Surrogate-model predictions for real and hypothetical materials

Formula  Space group  Theory  Highest plasma frequency [eV]
Dy3Ni4Si4  Immm  ML-DFT (r2SCAN)  4.02
Ca18In3Ag8Sb21Rh28  P-4m2  ML-DFT (r2SCAN)  3.34
PdAg5Au6  C2/m  ML-DFT (r2SCAN)  7.62
La4Ge2N  P21/m  ML-DFT (r2SCAN)  1.48
Mn3CoZn12  P4/mmm  ML-DFT (r2SCAN)  5.45
InTaRh2  P4/mmm  ML-DFT (r2SCAN)  5.38
GaNb3  I4/mmm  ML-DFT (r2SCAN)  4.50
LaIrAl3  I4mm  ML-DFT (r2SCAN)  4.69
PdIr6Au  P4/mmm  ML-DFT (r2SCAN)  6.73
Dy6Ni2Pb  Immm  ML-DFT (r2SCAN)  1.82
LaTbCu2Pt2  I41/amd  ML-DFT (r2SCAN)  4.16
V4InPt5  Pmmm  ML-DFT (r2SCAN)  3.62
Ba2Pd4GaAu3  C2  ML-DFT (r2SCAN)  3.45
Y2AuIn8  P4/mmm  ML-DFT (r2SCAN)  5.26
Sc2Ti4Pb3N3  C2/c  ML-DFT (r2SCAN)  4.10
BaCaGa2  R-3m  ML-DFT (r2SCAN)  1.82